Values estimated by a neural network for possibly hypothetical materials (not first-principles results):

crystal; functional; remark; separation work [J/m2]
AlGaN2(010) [wurtzite (10-10)] with a NaF(100) overlayer; ML-r2SCAN+rVV10; this method failed a lab check; 0.7
TiAl3(101) with a Ta3B2(100) overlayer; ML-r2SCAN+rVV10; this method failed a lab check; 4.4
SnF3(100) with an Al(111) overlayer; ML-r2SCAN+rVV10; this method failed a lab check; 0.5
Ga2Te5(100) with a Pt(111) overlayer; ML-r2SCAN+rVV10; this method failed a lab check; 2.0
Ag3AsS4(110) with a MgTa2O6(100) overlayer; ML-r2SCAN+rVV10; this method failed a lab check; 0.4
Im-3m W(110) on Fd-3m ZnAl2S4(110); ML-r2SCAN+rVV10; this method failed a lab check; 1.9
AgAlTe2(110) with a ScSi(001) overlayer; ML-r2SCAN+rVV10; this method failed a lab check; 1.1
R3m NiS(10-11) on Pmc21 ScAlN2(010) [wurtzite (10-10)]; ML-r2SCAN+rVV10; this method failed a lab check; 1.8
Bi2O2Te(101) with a Nb3Sn(110) overlayer; ML-r2SCAN+rVV10; this method failed a lab check; 3.2
OsAl2(001) with a ScNi2(111) overlayer, lattice match 2; ML-r2SCAN+rVV10; this method failed a lab check; 3.6
Fm-3m KCl(100) on P4bm Ba2TiSi2O8(110); ML-r2SCAN+rVV10; this method failed a lab check; 0.5
Cu3AsS4(110) with a cubic La(111) overlayer; ML-r2SCAN+rVV10; this method failed a lab check; 3.7